Throughout this document, values are a machine-learned model's estimates of what the named functional would produce, not calculations or measurements. Some random noise has been added.

If surrogate r²SCAN+rVV10 is used for the Os(0001)-on-NiGe(111) interface carrying 1.2e15 atoms/cm² of fluorine (remark: this method has passed no lab check, and failed one on pairs that react), the resulting interfacial work of separation (both surfaces relaxed, impurity retained by the one that binds it more strongly) is 1.41 J/m2.
Next is the Re/Si(100) heterointerface hosting an extra niobium atom between lattice sites (remark: an idealized interface), where surrogate r²SCAN puts the interface segregation energy at -1.62 eV.
For a system consisting of the Rh(111)/Si-ended La2SiO5(010) interface with 0.30 ML of nitrogen (remark: not checked against measurements), the surrogate r²SCAN interfacial work of separation (both surfaces relaxed, impurity retained by the one that binds it more strongly) is 0.57 J/m2.
If you need the bulk-to-interface segregation energy for an interface between Nb3Ge and Si(111) containing substitutional aluminum (remark: an idealized interface), surrogate r²SCAN gives -1.4 eV.
We consider one sulfur atom in place of a host Si atom placed at the WSi2-on-Si(100) interface (remark: an idealized interface), for which the surrogate r²SCAN minimum segregation energy (interface minus semiconductor interior, at the most favourable site) is -2.2 eV.
Checked the surrogate HSE06 binding energy for neutral pair from neutral constituents (> 0 is attractive) for an interstitial gold atom neighboring the gallium vacancy (Au_i–V_Ga) in CuAu-I ordered In0.5Ga0.5As (P-4m2, ordered alloy structure) and got 2.6 eV.
Surrogate r²SCAN predicts the best-site segregation energy for an interstitial manganese atom at the junction of a-AlO1.29N0.14 and Si(100) (remark: an idealized interface; a learned potential made the glass) to be -0.17 eV.
Here the binding energy of the added interstitial for a monovacancy with four P substituted in its first shell in Si with an extra hafnium atom between lattice sites attached (remark: all defects neutral) is given by surrogate HSE06 as 2.67 eV.
The entry for Rh(111) bonded to LiF(001) with sulfur at a dose of 2.3e14 cm^-2 in between (remark: this method failed a lab check: a work of adhesion's change between two substrates) records the surrogate r²SCAN+rVV10 relaxed work of adhesion as 0.32 J/m2.
The predicted interfacial segregation energy for the FeGe/Ge(110) heterointerface hosting an interstitial nitrogen atom (remark: an idealized interface), using surrogate r²SCAN, is -2.3 eV.
The surrogate HSE06 value of the binding energy (positive if they attract) (between neutral defects) for a pair made of Sc-site Bi and Sc-site Ta in C-type Sc<sub>2</sub>O<sub>3</sub> is about 1.1 eV.
